In place of calculations or measurements, all entries below give a machine-learned model's estimate of what the named method would yield. Some random noise has been added.

The predicted Eb for neutral pair from neutral constituents (isolated defects minus complex) for the zirconium-iron pair (Zr_Si–Fe_Si) in zinc-blende Si0.5Ge0.5 (alloy in an ordered configuration), using ML-predicted DFT-HSE06, is 1.0 eV.
Property: neutral-interstitial binding energy; system: one F atom in an interstitial position added to a dopant-vacancy complex of composition In3V in silicon; ML-predicted DFT-HSE06 value: 2.2 eV.
Question: For Al at an interstitial site held at a complex of one vacancy and two S on adjoining lattice sites in diamond-cubic germanium, what is the attachment energy (one extra neutral interstitial joining a neutral cluster, positive if bound) in ML-predicted DFT-HSE06? Answer: about 3.9 eV.
In this work, the segregation energy (minimum dopant energy over interface sites minus its energy within the semiconductor) for a single Cu interstitial where Lu (hcp) meets Si(111) (remark: an idealized interface) at the ML-predicted DFT-r2SCAN level is about -2.3 eV.
Turning to Mg(0001) in contact with Mo2C(111) (ζ-Fe2N type) across an interface containing F at a dose of 9.2e14 cm^-2 (remark: this method has passed no lab check, and failed one on pairs that react), the ML-predicted r²SCAN+rVV10 work of separation after relaxation amounts to 2.2 J/m2.
Method: ML-predicted DFT-HSE06; property: complex binding energy for neutral pair from neutral constituents (energy released on pairing); structure: P on C's site next to interstitial Mo in 4H-SiC (P63mc); value: 1.2 eV.
The binding energy (positive if they attract) (between neutral defects) obtained with ML-predicted DFT-HSE06 for interstitial Na next to interstitial Pd in tetragonal SrTiO3 (I4/mcm) is 0.9 eV.
The table lists the ML-predicted DFT-r2SCAN interfacial segregation energy for the Li interstitial at the interface between LaZn and SiGe(110) (remark: an idealized interface) as -0.72 eV.
This section concerns the Cd_Ga-Feᵢ associate in zinc-blende GaAs (F-43m), whose pairing energy for neutral pair from neutral constituents (positive if bound) in ML-predicted DFT-HSE06 is 1.0 eV.
